Output of a DFT surrogate for materials that may not exist (not first-principles results).

Crystal & Method & Remark & φBn [eV] \\
\hline
Sb (0001) contact to monolayer MoS2 & ML-r2SCAN+rVV10 with HSE06 band edges & this method failed a lab check & 0.21 \\
Nb2CS2 contact to monolayer ZrNCl & ML-r2SCAN+rVV10 with HSE06 band edges & this method failed a lab check & 1.11 \\
Fe (110) contact to monolayer h-BN & ML-r2SCAN+rVV10 with HSE06 band edges & this method failed a lab check & 2.20 \\
NbSe2 contact to monolayer MoTe2 & ML-r2SCAN+rVV10 with HSE06 band edges & this method failed a lab check & 1.37 \\
Rh (110) contact to monolayer MoSSe (S side down) & ML-r2SCAN+rVV10 with HSE06 band edges & this method failed a lab check & 0.71 \\
NbC (100) contact to monolayer WSi2N4 & ML-r2SCAN+rVV10 with HSE06 band edges & this method failed a lab check & 0.48 \\
W (100) contact to monolayer MoSe2 & ML-r2SCAN+rVV10 with HSE06 band edges & this method failed a lab check & 0.77 \\
Mo (100) contact to monolayer MoSSe (Se side down) & ML-r2SCAN+rVV10 with HSE06 band edges & this method failed a lab check & 0.82 \\
monolayer BiOI on Ag(111) & ML-r2SCAN+rVV10 with HSE06 band edges & this method failed a lab check & -0.57 \\
Ti (0001) contact to monolayer WSe2 & ML-r2SCAN+rVV10 with HSE06 band edges & this method failed a lab check & 0.75 \\
Fe (110) contact to monolayer PbI2 & ML-r2SCAN+rVV10 with HSE06 band edges & this method failed a lab check & 0.66 \\
monolayer PdS2 on Bi(0001) & ML-r2SCAN+rVV10 with HSE06 band edges & this method failed a lab check & 0.43 \\
monolayer MoSe2 on Bi(0001) & ML-r2SCAN+rVV10 with HSE06 band edges & this method failed a lab check & 0.30 \\
CoSi2 (110) contact to monolayer MoSi2N4 & ML-r2SCAN+rVV10 with HSE06 band edges & this method failed a lab check & 1.14 \\
W (111) contact to monolayer α-In2Se3 (tetrahedral In down) & ML-r2SCAN+rVV10 with HSE06 band edges & this method failed a lab check & 0.38 \\
Pd (100) contact to monolayer SnS & ML-r2SCAN+rVV10 with HSE06 band edges & this method failed a lab check & 0.84 \\
TaN (100) contact to monolayer WSi2N4 & ML-r2SCAN+rVV10 with HSE06 band edges & this method failed a lab check & 0.09 \\
RhTe2 contact to monolayer SnSe2 & ML-r2SCAN+rVV10 with HSE06 band edges & this method failed a lab check & 0.17 \\
Bi (01-12) contact to monolayer Sb2Te3 & ML-r2SCAN+rVV10 with HSE06 band edges & this method failed a lab check & -0.15 \\
W (100) contact to monolayer SnSe & ML-r2SCAN+rVV10 with HSE06 band edges & this method failed a lab check & 0.67 \\
TiC (100) contact to monolayer ZrSe3 & ML-r2SCAN+rVV10 with HSE06 band edges & this method failed a lab check & 0.44 \\
MoSi2 (110) contact to monolayer MoSSe (Se side down) & ML-r2SCAN+rVV10 with HSE06 band edges & this method failed a lab check & 0.65 \\
In (001) contact to monolayer Bi2Te3 & ML-r2SCAN+rVV10 with HSE06 band edges & this method failed a lab check & -0.75 \\
Ti3C2Cl2 contact to monolayer SnS & ML-r2SCAN+rVV10 with HSE06 band edges & this method failed a lab check & 1.63 \\